# A fitted model's guesses for materials that may not exist

crystal & symmetry & case & theory & remark & transition level above valence band (+1/0) [eV] \\
\hline
Tl2TiO3 & P2_1 & vacant O site & ML-HSE06 & further charges may be stable & 2.11 \\
CaHf(BS3)2 & R-3c & interstitial S & ML-HSE06 & further charges may be stable & 0.55 \\
GeAsS & Pnna & F-on-S substitution & ML-HSE06 & further charges may be stable & 1.43 \\
GaAs & F-43m & In-on-Ga substitution & ML-r2SCAN with HSE06 band edges & further charges may be stable & 0.01 \\